Formula & Method & Remark & ΔE$_{c}$ (Cd$_{0.125}$Zn$_{0.875}$O relative to In$_{0.125}$Al$_{0.5625}$Ga$_{0.3125}$N) [eV] \\
\hline
In$_{0.125}$Al$_{0.5625}$Ga$_{0.3125}$N/Zn$_{0.875}$Cd$_{0.125}$O heterojunction, coherently strained to (0001)-oriented Cd$_{0.125}$Zn$_{0.875}$O & ML-HSE06 with spin–orbit coupling & this method failed a lab check & -0.9 \\